Q: What does ML-r2SCAN+rVV10 give for Sr3SbP in Pm-3m?
A: The electron effective mass m* is 0.22 m0.

Q: What does ML-r2SCAN+rVV10 give for ordered CsTe0.5Se1.5 in P2_13 (remark: without LO-TO splitting)?
A: The highest phonon wavenumber at q = 0 (without LO–TO splitting) is 235 1/cm.

Q: What does ML-r2SCAN+rVV10 with HSE06 band edges give for Fm-3m HfB12(110) on R-3m RbNdS2(10-14) (remark: this method failed a lab check; 4f levels left out)?
A: The φ_Bn is 0.7 eV.

Task: estimate the ML-r2SCAN result for the (001) surface of Sr10Ir2Pd3 in P4/mmm.
Answer: E_surf 0.5 J/m²

Q: What does ML-r2SCAN+rVV10 with HSE06 band edges give for a film of SrH2 (001) on CaMg2N2 (0001), coincidence cell 2?
A: The E_v(film) - E_v(substrate) is -1.7 eV.

Task: estimate the ML-r2SCAN result for a dilute Al impurity in Zn in P6_3/mmc.
Answer: solution energy relative to the elemental solute 0.1 eV

Q: What does ML-r2SCAN with HSE06 band edges give for interstitial Ge in Sn3GeO8 in Immm (remark: further charges may be stable)?
A: The (0/+) defect level above the top of the valence band is 2.8 eV.

Q: What does ML-r2SCAN give for Sr2Ga2O5 in Ima2?
A: The average linear thermal expansion coefficient at room temperature is 11 10⁻⁶/K.

Task: estimate the ML-r2SCAN with HSE06 band edges result for antisite O on the Se sublattice (OSe) in Y2O2Se in P-3m1 (remark: further charges may be stable).
Answer: (0/+) defect level above the top of the valence band 0.0 eV

Q: What does ML-HSE06 give for stannite-type Cu2CoSnSe4?
A: The predicted VBM–CBM gap is 1.0 eV.

Task: estimate the ML-r2SCAN+D4 result for Hf2TiSe6 in P-3m1.
Answer: bulk modulus K 32 GPa

Task: estimate the ML-r2SCAN result for Ca2GdTaO6 in P21.
Answer: static relative permittivity 26

Task: estimate the ML-r2SCAN result for a neutral N vacancy in Sc6Y20IrN27 in Fm-3m (N-rich).
Answer: formation energy E_f 1.3 eV

Q: What does an ML model of a dielectric-dependent hybrid+SOC give for AgNbO3/KTaO3 on PbSn0.75Ti0.25O3(001) (remark: this method failed a lab check)?
A: The E_c(second layer) - E_c(first layer) is 0.6 eV.

Task: estimate the ML-r2SCAN result for La6MnO12 in R-3 (remark: without LO-TO splitting).
Answer: highest phonon wavenumber at q = 0 (without LO–TO splitting) 594 1/cm

Q: What does ML-r2SCAN+rVV10 give for a-Hf65N13Na22 (density 2.743 g/cm³) (remark: a learned potential made the glass)?
A: The E_form is 0.0 eV/atom.

Task: estimate the ML-r2SCAN result for MgSeO3 in Pnma.
Answer: isotope-pure κ_ph at room temperature, averaged over directions (BTE, r2SCAN) 6 W m⁻¹ K⁻¹

Q: What does ML-r2SCAN give for a-La2O3-MgO-SiO2 (40.8 mol% La2O3 and 12.7 mol% SiO2, balance MgO) (remark: a learned potential made the glass)?
A: The predicted electronic band gap taking tail states into account is 3.8 eV.

Q: What does ML-HSE06 give for CsRbSn2I6 in P2_1/m?
A: The predicted VBM–CBM gap is 1.7 eV.

Task: estimate the ML-r2SCAN+rVV10 with HSE06 band edges result for a film of CaI2 (0001) on Te (10-10).
Answer: E_v(film) - E_v(substrate) -2.2 eV

Q: What does ML-HSE06+SOC give for the interface of InAsP (P content 50%) with ZnS0.25Se0.0625Te0.6875 on InP(001) (remark: this method failed a lab check)?
A: The E_c(second layer) - E_c(first layer) is 0.9 eV.

Task: estimate the ML-HSE06+SOC result for the interface of GaAsSb (Sb content 50%) with ZnSeTe (Te content 62.5%) on GaAs0.5P0.5(001) (remark: this method failed a lab check).
Answer: E_v(first layer) - E_v(second layer) 0.7 eV

Q: What does ML-r2SCAN, quasi-harmonic to first order give for Al3V2MoRh in P2_1/c?
A: The average linear CTE at room temperature (r2SCAN) is 8 10⁻⁶/K.

Task: estimate the ML-r2SCAN+rVV10 result for monolayer Bi2Te3 in contact with Rh (111).
Answer: ideal work of separation (unrelaxed) 1.9 J/m²

Q: What does ML-r2SCAN give for Fr6AtIO8 in Imm2?
A: The r2SCAN electronic dielectric constant is 3.3.

Q: What does ML-r2SCAN give for La3BeScS7 in P6_3?
A: The predicted VBM–CBM gap is 2.1 eV.

Task: estimate the ML-r2SCAN result for Mn in Ni at 450 K.
Answer: grain-boundary segregation free energy ΔG_seg -0.2 eV

Task: estimate the ML-r2SCAN+rVV10 result for a-TeO2-Al2O3-GeO2 (27.2 mol% GeO2 and 23.5 mol% Al2O3, balance TeO2) (remark: a learned potential made the glass).
Answer: modulus of elasticity 66 GPa

Q: What does ML-r2SCAN with HSE06 band edges give for a native O interstitial (O(i)) in Mg2ZnO3 in Cmc2_1 (remark: further charges may be stable)?
A: The (−/0) defect level above the top of the valence band is 3.1 eV.

Task: estimate the ML-r2SCAN result for Tl2As2SeS3 in P-1.
Answer: formation enthalpy -0.3 eV/atom

Task: estimate the ML-r2SCAN result for ZrSn2Ge2F16 in C2/c.
Answer: predicted VBM–CBM gap 4.7 eV

Q: What does ML-r2SCAN give for the (10-17) surface of LaInSe3 in R3m?
A: The E_surf is 0.3 J/m².